TiCu3Zn9 in No. 12 / ML-r2SCAN meta-GGA / plasma energy ħω_p 3.97 eV
amorphous Si/Ta/Zr-doped TiO2 (8 cation % Si, 6 cation % Ta and 4 cation % Zr) / ML-r²SCAN with HSE06's shift (remark: a learned potential made the glass; this method failed a lab check) / estimated Tauc optical gap 4.09 eV
C5H8N6O in P-1, (100) surface / ML-r2SCAN meta-GGA / surface energy 0.13 J/m^2
Pnma SnS(100) on R-3m RbLaO2(0001) / ML-r²SCAN+rVV10 (remark: this method failed a lab check) / work per unit area to separate the interface into two free surfaces 0.26 J/m^2
BaInBi in I-4c2 / ML-r2SCAN meta-GGA / elastic shear modulus 14.8 GPa
BiAlxSc1−xO3 (x = 0.5)/KTaxNb1−xO3 (x = 0.75) heterojunction, coherently strained to (001)-oriented La0.5Y0.5Ga0.75In0.25O3 / an ML model of a dielectric-dependent hybrid + spin-orbit coupling (remark: this method failed a lab check) / valence band lineup (first layer measured from the second layer) 0.75 eV
Al6Ru5Cu in No. 71 / ML-r2SCAN meta-GGA / estimated E_g 0.00 eV
Ce2Hf2TlGaO10 in No. 2 / ML-r2SCAN meta-GGA / elastic shear modulus 39.7 GPa
Pt3CuIn4 in No. 123 / ML-HSE06 hybrid DFT / estimated E_g 0.00 eV
(100) FeGa(AsO4)2 surface in No. 119, from the bulk band edges / ML-HSE06 hybrid DFT / ionization potential (IP) 9.44 eV
ZnSe (001)/Ti3AlC2 interface / ML-r²SCAN with HSE06 band edges (remark: this method failed a lab check) / n-type SBH 0.64 eV
Ca5Ge3 on GaN(0001) / ML-r2SCAN meta-GGA / areal energy density of the interface 1.03 J/m^2
Cr (110) coating on BaF2 (111) / ML-r²SCAN+rVV10 (remark: this method failed a lab check) / reversible work per unit area to separate the interface into two free surfaces 0.71 J/m^2
SrBiTe2I in P321, (0001) surface / ML-r²SCAN+rVV10 / ionization potential (IP) 6.02 eV
Cs2MgPd2O6 in No. 12 / ML-HSE06 hybrid DFT / estimated E_g 3.01 eV
amorphous Zn63Zr26Sn11 oxide / ML-r²SCAN+rVV10 (remark: a learned potential made the glass) / ρ 5.72 g/cm3
amorphous silver-antimony-selenium (4 at.% Ag, 78 at.% Sb and 18 at.% Se) / ML-r²SCAN with HSE06's shift (remark: a learned potential made the glass; this method failed a lab check) / estimated Tauc optical gap 0.27 eV
amorphous Co50Fe25B16Hf9 / ML-r2SCAN meta-GGA (remark: a learned potential made the glass) / ρ 9.15 g/cm3
Ca3BiN3 in No. 62 / ML-r2SCAN meta-GGA / m_h* 1.52 mₑ
LaGaO3 in No. 62 / ML-r2SCAN meta-GGA / r2SCAN-BTE orientationally averaged lattice thermal conductivity at 300 K in the isotopically pure limit 5.0 W m-1 K-1
CaAs2O4 in P21/c, Cl on O's site / ML-HSE06 hybrid DFT (remark: further charges may be stable) / donor level (+1/0) above E_v 2.98 eV
amorphous Hf-Mg-Zr-Sc-O (cation ratio Hf:Mg:Zr:Sc = 39:28:17:16) / ML-r²SCAN+rVV10 (remark: a learned potential made the glass) / Young's modulus (Y) 140 GPa
LaScO3/PbSnO3 on NdGaO3(001) / an ML model of a dielectric-dependent hybrid + spin-orbit coupling (remark: this method failed a lab check) / valence band lineup (first layer measured from the second layer) -0.49 eV
Si (100)/Nb3In interface / ML-r2SCAN meta-GGA / areal energy density of the interface 0.27 J/m^2
Li2HgSnSe4 in No. 7, T/K = 300 / ML-r²SCAN+rVV10 / lattice contribution to thermal conductivity in the isotopically pure limit 1.05 W m-1 K-1
K2WOF6 in No. 8 / ML-r²SCAN+U / m_h* 19.2 mₑ
SnO2 (100)/MgIn2S4 (110) / ML-r²SCAN+rVV10 with HSE06 band edges / valence band lineup (film measured from the substrate) -1.80 eV
CdCo on amorphous ZrO2 / ML-r2SCAN meta-GGA (remark: a learned potential made the glass; this method failed a lab check) / effective work function 3.87 eV
WSe2 monolayer supported on NbC (100) / ML-r²SCAN+rVV10 / unrelaxed separation energy per unit area 0.57 J/m^2
MoSe2 (0001) covered by CdTe (110) / ML-r²SCAN+rVV10 (remark: this method failed a lab check) / work per unit area to separate the interface into two free surfaces 0.21 J/m^2
fcc Ru, dilute Mn solute / ML-r2SCAN meta-GGA / enthalpy of dissolution of the solute from its elemental form -0.10 eV
(10-12) Li2IrSi3 surface in No. 194 / ML-r2SCAN meta-GGA / work function 4.05 eV